{"formula": "CaO7SrTa2", "sg": "Immm, no. 71", "xc": "ML-r2SCAN", "mean linear CTE at 300 K [ppm/°C]": 9}
{"formula": "AlAu2GaO4", "sg": "P-3m1, no. 164", "xc": "ML-r2SCAN", "mean linear CTE at 300 K [ppm/°C]": 8}
{"formula": "IrMgSn", "sg": "C2/m, no. 12", "xc": "ML-r2SCAN", "mean linear CTE at 300 K [ppm/°C]": 11}
{"formula": "Ca3NbPO8", "sg": "Fm-3m", "xc": "ML-r2SCAN, quasi-harmonic to first order", "r²SCAN orientation-averaged coefficient of linear thermal expansion at 300 K [ppm/°C]": 10}
{"formula": "Ga5Mg4Sn", "sg": "P4/mmm, no. 123", "xc": "ML-r2SCAN, quasi-harmonic to first order", "r²SCAN orientation-averaged coefficient of linear thermal expansion at 300 K [ppm/°C]": 24}
{"formula": "BaBeNd2O5", "sg": "P21/c, no. 14", "xc": "ML-r2SCAN+rVV10", "mean linear CTE at 300 K [ppm/°C]": 11}
{"formula": "B4Co5Zr2", "sg": "Fmmm, no. 69", "xc": "ML-r2SCAN, quasi-harmonic to first order", "r²SCAN orientation-averaged coefficient of linear thermal expansion at 300 K [ppm/°C]": 7}
{"formula": "CdDy7Ge7Pt8", "sg": "C2/m, no. 12", "xc": "ML-r2SCAN, quasi-harmonic to first order", "r²SCAN orientation-averaged coefficient of linear thermal expansion at 300 K [ppm/°C]": 11}
{"formula": "Bi2C4InNb8Sn", "sg": "P-6m2, no. 187", "xc": "ML-r2SCAN", "mean linear CTE at 300 K [ppm/°C]": 8}
{"formula": "Cr3Fe5", "sg": "Pm, no. 6", "xc": "ML-r2SCAN, quasi-harmonic to first order", "r²SCAN orientation-averaged coefficient of linear thermal expansion at 300 K [ppm/°C]": 12}
{"formula": "Si5Ti6", "sg": "Ibam, no. 72", "xc": "ML-r2SCAN, quasi-harmonic to first order", "r²SCAN orientation-averaged coefficient of linear thermal expansion at 300 K [ppm/°C]": 8}
{"formula": "AlCu3P", "sg": "Pmmn, no. 59", "xc": "ML-r2SCAN, quasi-harmonic to first order", "r²SCAN orientation-averaged coefficient of linear thermal expansion at 300 K [ppm/°C]": 18}
{"formula": "Al3Ti4Ta2NbO20", "sg": "C2/m", "xc": "ML-r2SCAN", "mean linear CTE at 300 K [ppm/°C]": 5}
{"formula": "Yb2CdSb2", "sg": "Cmc21", "xc": "ML-r2SCAN", "mean linear CTE at 300 K [ppm/°C]": 15}
{"formula": "GdHo2La6O18Sc3", "sg": "Cm, no. 8", "xc": "ML-r2SCAN+rVV10, quasi-harmonic to first order", "r²SCAN orientation-averaged coefficient of linear thermal expansion at 300 K [ppm/°C]": 8}
{"formula": "LaTe5Zn3", "sg": "Cmcm, no. 63", "xc": "ML-r2SCAN, quasi-harmonic to first order", "r²SCAN orientation-averaged coefficient of linear thermal expansion at 300 K [ppm/°C]": 13}